Compound	Space group	System	Theory	Remark	Result
orthorhombic Tb2Mn2Ir3Ru5	Pnnm, #58	-	ML-r²SCAN	-	plasma frequency ωp 2.90 eV
HfMo2 on AlN(0001)	-	-	ML-r2SCAN with HSE06 band edges	this method failed a lab check	Schottky barrier height for electrons 3.05 eV
Sn0.125Si0.875/Si0.875Ge0.0625Sn0.0625 interface, (001) orientation, at the in-plane lattice constant of Si	-	-	ML-HSE06 + spin-orbit coupling	this method failed a lab check	VBO (first layer − the second layer) 0.17 eV
hexagonal Ti (titanium)	P63/mmc, #194	Au as a dilute alloying solute	ML-r²SCAN	-	solution energy relative to the elemental solute -0.86 eV
cubic PtRh5Te8	F-43m, #216	-	ML-r²SCAN	-	plasma frequency ωp 2.59 eV
triclinic La2GeW2Se7O4	P-1, #2	-	ML-DD-RSH-CAM with spin-orbit coupling	-	predicted E_gap 1.75 eV
amorphous P0.6Si0.4O1.7 on InAs	-	-	ML-r2SCAN with hybrid band edges	a learned potential made the glass; this method failed a lab check	CBO (insulator − the semiconductor) 5.11 eV
monoclinic ordered MgSnAs0.5P1.5	C2, #5	-	ML-r2SCAN+rVV10	without LO-TO splitting	ω_max(Γ) 359 1/cm